{"formula": "LiTlCl₄", "sg": "I4₁/a", "xc": "ML-r2SCAN and r2SCAN+rVV10", "static permittivity": 8.4}
{"formula": "Lu₂ScBeRe₆Os₂ (11-20) surface", "sg": "P3m1", "xc": "ML-DFT-PBEsol", "work function [eV]": 4.24}
{"formula": "bilayer FeI2", "xc": "ML-r2SCAN+rVV10", "remark": "this method failed a lab check", "work of separation [J/m²]": 0.216}
{"formula": "ZnZr2WO8", "sg": "P-1", "xc": "ML-r2SCAN+rVV10", "shear modulus [GPa]": 70}
{"formula": "Ca5Si3", "sg": "I4/mcm", "xc": "ML-DFT-r2SCAN", "phonon-limited resistivity at 300 K [μΩ cm]": 109}
{"formula": "K₂Se₂", "sg": "P6₃/mmc", "case": "temperature: 300 K", "xc": "ML-r2SCAN+rVV10", "isotopically pure lattice thermal conductivity [W/(m K)]": 0.95}
{"formula": "Dy₂Au₂In", "sg": "P4/mbm", "xc": "ML-DFT-r2SCAN", "phonon-limited resistivity at 300 K [μΩ cm]": 45.3}
{"formula": "TbPO₄ (110) [I4₁/amd]/CdSe (100) [F-43m] heterojunction", "xc": "ML-r2SCAN+rVV10 with HSE06 band edges", "remark": "4f levels left out", "valence offset (film less substrate) [eV]": -3.43}
{"formula": "ZrOs2 on Ge(001)", "xc": "ML-DFT-r2SCAN", "interface energy [J/m²]": 0.59}
{"formula": "Cu₂CdGeTe₄ (001) [I-42m] with a SnTe (100) [Fm-3m] overlayer", "xc": "ML-r2SCAN+rVV10", "remark": "this method failed a lab check", "work of separation [J/m²]": 0.54}
{"formula": "amorphous Si52Mg41Y7 oxide", "xc": "ML-DFT-HSE06", "remark": "a learned potential made the glass", "predicted gap with tail states [eV]": 5.51}
{"formula": "Ba₂CdTeS₂", "sg": "Cmc2₁", "xc": "ML-r2SCAN+rVV10", "mean lattice thermal conductivity with one isotope of each element at 300 K by the Boltzmann equation in r2SCAN [W/(m K)]": 1.51}
{"formula": "amorphous Ta43La32Ge25 oxide", "xc": "ML-DFT-HSE06", "remark": "a learned potential made the glass", "predicted gap with tail states [eV]": 5.03}
{"formula": "a-Ga₀.₅₇Ta₀.₄₃Ox", "xc": "ML-r2SCAN with HSE06's shift", "remark": "a learned potential made the glass; this method failed a lab check", "predicted Tauc gap [eV]": 4.81}
{"formula": "Cu₄Ag₃B₃Te₆S₂ (011) surface", "sg": "P-1", "case": "from the bulk band edges", "xc": "ML-DFT-HSE06", "ionization energy [eV]": 5.09}
{"formula": "RbSc(SeO3)2", "sg": "Pbcn", "case": "(021) surface, from the bulk band edges", "xc": "ML-DFT-r2SCAN", "ionization energy [eV]": 6.49}